Task: estimate the ML-r2SCAN+U result for V7(BO3)8 (space group P1).
Answer: formation enthalpy -2.57 eV atom⁻¹

Task: estimate the ML-r2SCAN meta-GGA result for Cd2Si2SbP3 (space group C2).
Answer: formation enthalpy -0.18 eV atom⁻¹

Q: What does ML-r2SCAN meta-GGA give for Th2Au2In (space group Immm)?
A: The formation enthalpy is -0.67 eV atom⁻¹.

Q: What does ML-r2SCAN+rVV10 give for AsTe3 (space group Im-3m)?
A: The formation enthalpy is 0.11 eV atom⁻¹.